At the ML-r²SCAN level, ScMg3Cu4 in P4/mmm shows an estimated band gap of 0.0 eV. According to ML-r²SCAN+rVV10, Bi2O2S(021) (Pnnm) on top of TaB2(0001) (P6/mmm) (remark: this method failed a lab check) has a work of separation of 2.7 J/m². According to ML-r²SCAN, a neutral Os vacancy in Ta3Os8Ge in P3m1 (Os-rich) has a formation energy of 1.3 eV. According to ML-r²SCAN+D4, P4O7S in Cmmm has a shear modulus of 7 GPa. At the ML-DD-r²SCANH with spin-orbit coupling level, SrSb2O6 in P212121 shows an estimated band gap of 5.6 eV. According to ML-r²SCAN, NaSb4 in Immm has a shear modulus of 13 GPa. At the ML model of a learned potential level, amorphous Si18Ge14Sb12S47Se9 shows a density of 2.9 g/cm³. According to ML-r²SCAN, an AuHf/HfO2 stack (remark: a learned potential made the glass; this method failed a lab check) has an effective work function of 3.5 eV. According to ML-r²SCAN, a (01-14) slab of Nb3Fe8Ir in P3m1 has a work function of 4.2 eV. According to ML-r²SCAN, AgAuTeO6 in C2/c (absolute temperature 300 K) has an isotopically pure lattice thermal conductivity of 10 W/(m K). According to ML-HSE, Ca2MgZn3S6O24 in Cmm2 has an estimated band gap of 6.7 eV. According to ML-r²SCAN+D4, a (111) slab of Sc2SeSCl2 in P2/c has an ionization potential of 6.5 eV. According to ML-r²SCAN+rVV10 with HSE06 band edges, Zn(0001) on ScN(001) (rock salt structure) has an electron barrier of -0.2 eV. According to ML-DD-RSH-CAM, La on Sr's site in BaSr2O3 in Immm (remark: further charges may be stable) has a transition level above valence band (+1/0) of 5.4 eV. At the ML-r²SCAN+rVV10 with HSE06 band edges level, a Na3P(0001) (P6_3/mmc)/Cu3VSe4(100) (P-43m) heterostructure shows a valence offset (film less substrate) of 1.0 eV. At the ML-r²SCAN+rVV10 level, amorphous Hf74Zr21Al5 oxide (remark: a learned potential made the glass) shows a formation energy of -3.7 eV/atom. At the ML-r²SCAN+rVV10 level, amorphous Fe67Ta33 oxide (remark: a learned potential made the glass) shows a Young's modulus of 92 GPa. At the ML-HSE level, a Li interstitial (Li_i) in Sr3(PO4)2 in R-3m (remark: further charges may be stable) shows a transition level above valence band (+1/0) of 6.7 eV. At the ML-r²SCAN+rVV10 level, amorphous Si0.59La0.29Sr0.12O1.73 (remark: a learned potential made the glass) shows a formation energy of -3.3 eV/atom. At the ML-r²SCAN+U level, a (110) slab of Mn3Co3GeSb8PdO24 in C2/m (from the bulk band edges) shows an ionization potential of 5.1 eV. At the ML-r²SCAN+rVV10 with HSE06 band edges level, an O interstitial (O_i) in KHfAsSe in R3m (at the allowed chemical potentials that minimize its formation energy) (remark: further charges may be stable) shows a formation energy with Fermi level in mid gap of 1.9 eV. At the ML model of a dielectric-dependent hybrid with spin–orbit coupling level, β-AlScO3/β-In0.25Ga1.75O3 on β-Fe2Te3(001) (remark: this method failed a lab check) shows an electron barrier from the first layer into the second of -1.9 eV. According to ML-r²SCAN+rVV10, LiMgBr3 in R-3 has a mean lattice thermal conductivity with one isotope of each element at 300 K by the Boltzmann equation in r2SCAN of 1.6 W/(m K). According to ML-r²SCAN, Ga2Ag5Zn4 in C2/m has a formation energy of 0.0 eV per atom.